# ML estimates for real and hypothetical materials (not first-principles results)

When HfAu2N [P6_3/mmc] is calculated with ML-PBEsol, the formation energy is -0.78 eV/atom.
We ran ML-r2SCAN on a VPd2 contact on gallium phosphide (110) and found that its specific interface energy γi is 0.27 J m⁻².